Pd(001) on K-ended KMgF3(001) (cubic perovskite structure) by ML-r2SCAN+rVV10 (remark: this method failed a lab check) → work of separation 0.43 J/m²
W(110) coating on NbN(001) by ML-r2SCAN+rVV10 (remark: this method failed a lab check) → work of separation 3.49 J/m²
Be(0001) on TiO2(110) (brookite structure) by ML-r2SCAN+rVV10 (remark: this method failed a lab check) → work of separation 1.00 J/m²
Pd(001) coating on ZrC(110) by ML-r2SCAN+rVV10 (remark: this method failed a lab check) → work of separation 4.43 J/m²
Pt(001) coating on Ti-terminated Ti2SC(0001) by ML-r2SCAN+rVV10 (remark: this method failed a lab check) → work of separation 6.10 J/m²
Ni(001) coating on Mo2C(110) by ML-r2SCAN+rVV10 (remark: this method failed a lab check) → work of separation 4.41 J/m²
Os(0001) coating on brookite-type TiO2(110) by ML-r2SCAN+rVV10 (remark: this method failed a lab check) → work of separation 1.27 J/m²
CuZn(110) on VN(001) (rock salt structure) by ML-r2SCAN+rVV10 (remark: this method failed a lab check) → work of separation 1.51 J/m²
AgMg(110) coating on RuB2(110) by ML-r2SCAN+rVV10 (remark: this method failed a lab check) → work of separation 2.67 J/m²
V(110) coating on Ta2C(01−12) by ML-r2SCAN+rVV10 (remark: this method failed a lab check) → work of separation 4.46 J/m²
Na(110) coating on ZnO(10−10) by ML-r2SCAN+rVV10 (remark: this method failed a lab check) → work of separation 1.04 J/m²
CuZn(110) coating on ZnO(11−20) by ML-r2SCAN+rVV10 (remark: this method failed a lab check) → work of separation 1.27 J/m²
AgMg(110) coating on CoSi(001) by ML-r2SCAN+rVV10 (remark: this method failed a lab check) → work of separation 2.32 J/m²
AgMg(110) coating on TaN-terminated ε-TaN-type TaN(0001) by ML-r2SCAN+rVV10 (remark: this method failed a lab check) → work of separation 2.06 J/m²
Cu3Au(111) coating on LiYF4(101) by ML-r2SCAN+rVV10 (remark: this method failed a lab check) → work of separation 0.42 J/m²
Os(0001) coating on BaO-terminated BaZrO3(001) by ML-r2SCAN+rVV10 (remark: this method failed a lab check) → work of separation 0.77 J/m²